Machine-learning estimates, not calculations

4H-SiC (P63mc), I on Si's site next to P on Si's site | estimated hybrid DFT (HSE06) (remark: shallow levels aren't counted) | ε(3+/2+) − E_v 0.74 eV
diamond cubic Si (Fd-3m), interstitial Cu next to interstitial vanadium (V, which isn't a vacancy) | estimated hybrid DFT (HSE06) | pairing energy (positive if bound) for Fermi energy at the valence band edge -0.34 eV
cubic zinc telluride, Te vacancy next to an interstitial Cu atom | ML-predicted hybrid DFT (HSE06) | pairing energy (positive if bound) for V_{Te}²⁺ + Cu_{i}⁺ -> (V_{Te}-Cu_{i})³⁺ -0.34 eV
alpha-quartz silica, F replacing O next to Sc replacing Si | surrogate hybrid DFT (HSE06) | pairing energy (positive if bound) for F_{O}⁺ + Sc_{Si}⁻ -> (F_{O}-Sc_{Si})⁰ 2.47 eV
rutile (titanium dioxide), Te replacing O next to Zr replacing Ti | ML-hybrid DFT (HSE06) | pairing energy (positive if bound) for Fermi energy at mid-gap -0.13 eV
wurtzite zinc oxide, interstitial Cu atom next to an interstitial Cu atom | estimated hybrid DFT (HSE06) | pairing energy (positive if bound) for Fermi energy at the valence band edge -1.31 eV
cubic Sc2O3 (Ia-3), Nb on Sc's site next to Se on O's site | surrogate hybrid DFT (HSE06) (remark: shallow levels aren't counted) | ε(0/-) − E_v 5.25 eV
cubic Y2O3 (Ia-3), Hf on Y's site next to P on O's site | estimated hybrid DFT (HSE06) | pairing energy (positive if bound) for Hf_{Y}⁺ + P_{O}⁵⁺ -> (Hf_{Y}-P_{O})⁶⁺ -0.72 eV
ordered Si0.5Ge0.5 (F-43m, #216), vanadium interstitial migration, ordered zinc-blende, doubly positive | ML-predicted DFT (r2SCAN) | migration barrier 1.54 eV
disilicon dinitride oxide (Cmc2_1, #36), vacancy-mediated C diffusion on the N sublattice, orthorhombic, doubly positive | ML-predicted DFT (r2SCAN) | migration barrier 3.91 eV
C (Fd-3m), Mg on C's site next to interstitial K | surrogate hybrid DFT (HSE06) | pairing energy (positive if bound) for Fermi energy at the conduction band edge 3.24 eV
monoclinic hafnium oxide, Ba replacing Hf next to Re replacing Hf | ML-hybrid DFT (HSE06) (remark: shallow levels aren't counted) | ε(-/2-) − E_v 4.22 eV
monoclinic gallium oxide, Mo replacing Ga next to Zr replacing Ga | ML-estimated hybrid DFT (HSE06) (remark: shallow levels aren't counted) | ε(3+/2+) − E_v 1.7 eV
MgO (Fm-3m), interstitial Co next to interstitial Ni | ML-estimated hybrid DFT (HSE06) | pairing energy (positive if bound) for Fermi energy at the valence band edge -2.49 eV
IGZO (P2/m, #10), Si replacing Zn next to an interstitial Fe atom, atomically ordered alloy | ML-predicted hybrid DFT (HSE06) (remark: shallow levels aren't counted) | ε(3+/2+) − E_v 2.03 eV
2H-tungsten diselenide (P6_3/mmc, #194), interstitial Cu atom next to an interstitial O atom | surrogate hybrid DFT (HSE06) (remark: shallow levels aren't counted) | ε(+/-) − E_v 0.82 eV
wurtzite AlN (P63mc), Nb on Al's site next to Sc on Al's site | ML-estimated hybrid DFT (HSE06) | pairing energy (positive if bound) for Nb_{Al}²⁺ + Sc_{Al}⁰ -> (Nb_{Al}-Sc_{Al})²⁺ 0.09 eV
hafnon (hafnium silicate), In replacing Si next to Nb replacing Si | surrogate hybrid DFT (HSE06) (remark: shallow levels aren't counted) | ε(2+/+) − E_v 0.11 eV
α-alumina, Mg replacing Al next to Sr replacing Al | estimated hybrid DFT (HSE06) (remark: shallow levels aren't counted) | ε(0/-) − E_v 1.29 eV
zinc-blende indium phosphide, Ca replacing In next to Ga replacing P | ML-estimated hybrid DFT (HSE06) | pairing energy (positive if bound) for Ca_{In}⁻ + Ga_{P}⁰ -> (Ca_{In}-Ga_{P})⁻ 0.19 eV
monoclinic ZrO2 (P21/c), S on O's site next to interstitial Li | ML-hybrid DFT (HSE06) | pairing energy (positive if bound) for S_{O}²⁺ + Li_{i}⁺ -> (S_{O}-Li_{i})³⁺ -0.12 eV
wurtzite beryllium oxide, Ca replacing Be next to N replacing O | ML-hybrid DFT (HSE06) (remark: shallow levels aren't counted) | ε(2+/+) − E_v 0.8 eV
zinc-blende gallium arsenide, Ga vacancy next to an interstitial Cr atom | ML-hybrid DFT (HSE06) (remark: shallow levels aren't counted) | E_c − ε(0/-) 1.16 eV
wurtzite gallium nitride, C replacing Ga next to Zr replacing Ga | estimated hybrid DFT (HSE06) (remark: shallow levels aren't counted) | ε(+/0) − E_v 2.98 eV